Machine-learning estimates, not calculations

* 4H-SiC (space group P63mc), Cl on C's site next to interstitial Cl: ML-estimated HSE06 hybrid DFT (remark: shallow levels aren't counted) (+2/+1) thermodynamic transition level above the valence band edge 2.27 eV
* w-aluminium nitride, Ga substitutional on N neighboring a Sb substitutional on Al: ML-predicted HSE06 hybrid DFT pairing energy (> 0 is attractive) for EF at the CBM 1.33 eV